Machine-learning estimates, not calculations

## rutile GeO2, single C atom replacing O with a single O vacancy as its nearest neighbour
surrogate HSE06 results
remark: shallow levels aren't counted
+2/+1 thermodynamic level (from VBM): 1.58 eV

## theta-Al2O3, Ti_Al-Y_Al pair
ML-estimated HSE06 results
energy gain upon Ti_Al(0) + Y_Al(0) → Ti_Al–Y_Al(0): 0.09 eV

## rutile SnO2, complex of Li occupying one Sn site and Na on the Sn sublattice at nearest-neighbour separation
ML-predicted HSE06 results
remark: shallow levels aren't counted
transition level above valence band (-1/-2): 1.51 eV

## β-Si3N4, interstitial Li beside substitutional Mg on the Si sublattice
ML-predicted HSE06 results
remark: shallow levels aren't counted
0/-1 level relative to the VBM: 0.77 eV

## wurtzite GaN [P63mc], Y_Ga-Y_Ga complex
estimated HSE06 results
binding energy (positive if they attract) (Y_Ga(0) + Y_Ga(0) → Y_Ga–Y_Ga(0)): -0.11 eV

## beta-Ga2O3, interstitial Ni beside a Fe_Ga substitution
ML-estimated HSE06 results
remark: shallow levels aren't counted
thermodynamic +1/0 level above the valence band: 3.23 eV

## 2H-MoS2 [P63/mmc], Mg-on-Mo substitution adjacent to C substituting for Mo
surrogate HSE06 results
pair binding energy (C_Mo(0) + Mg_Mo(-1) → C_Mo–Mg_Mo(-1)): 1.17 eV

## SiC [F-43m], Co migration by the interstitial mechanism, 3C, charge +2
ML-predicted r2SCAN results
diffusion barrier: 2.44 eV

## wurtzite ZnO [P63mc], substitutional Sc on the Zn site adjacent to an interstitial K atom
estimated HSE06 results
binding energy (positive if they attract) (Fermi level at the conduction band's bottom): -0.44 eV

## InGaZnO4 [P2/m], empty O lattice site adjacent to a single Sr atom replacing Ga, an ordered alloy
ML-estimated HSE06 results
remark: shallow levels aren't counted
(+2/+1) level measured from the valence band maximum: 0.15 eV

## monoclinic ZrO2, nearest-neighbour pair of substitutional F on the O site and a single Se atom replacing O
estimated HSE06 results
binding energy for E_F pinned at the host's own trapped hole's level: -0.43 eV

## HfO2 [Pca21], substitutional As on the Hf site with a vacant O site as its nearest neighbour
estimated HSE06 results
energy gain upon As_Hf(-1) + v_O(0) → As_Hf–v_O(-1): 1.46 eV